Al$_2$CaTe$_4$ in P4/nbm, substitutional sodium impurity at the calcium site (NaCa), at the defect's most favorable μ limit
functional: ML-r2SCAN+rVV10 with HSE06 band edges
remark: further charges may be stable
formation energy with Fermi level in mid gap: 0.07 eV

Ba$_4$O$_6$Tc in P4/mmm, neutral vacancy on the oxygen sublattice (VO), O-rich chemical potentials
functional: ML-r2SCAN
formation energy: 4.88 eV

Al$_{0.8}$Si$_{0.2}$O$_{0.64}$N$_{0.64}$ deposited on 4H-SiC
functional: ML-r2SCAN with hybrid band edges
remark: a learned potential made the glass; this method failed a lab check
electron barrier: 0.82 eV

CaHoGaGeO6 in Pm, (001) surface
functional: ML-r2SCAN+rVV10
surface energy: 1.68 J/m²

Ba$_3$Bi$_3$In$_2$Pd in P$\bar{4}$m2
functional: ML-r2SCAN+rVV10
formation energy: -0.79 eV per atom

Al$_2$O$_{11}$Ta$_6$ in P$\bar{3}$m1, substitutional tungsten impurity at the tantalum site (WTa)
functional: ML-HSE06
remark: further charges may be stable
transition level above valence band (+1/0): 1.20 eV

film of Mo (110) on wurtzite-structured ZnO (10$\bar{1}$0)
functional: ML-r2SCAN+rVV10
remark: this method failed a lab check
work of separation: 2.34 J/m²

AlO$_7$TaW in C2/m
functional: ML-r2SCAN
static dielectric constant: 20.2